Neural-network predictions for known or invented materials (not first-principles results)

Q: What does ML-r2SCAN+rVV10 give for Rb4AcY2AmS8 (space group P21)?
A: The effective mass of holes is 3.8 m₀.

Task: estimate the ML-r2SCAN and r2SCAN+rVV10 result for triclinic KTcH2F8 (space group P-1, #2).
Answer: low-frequency dielectric constant 4.96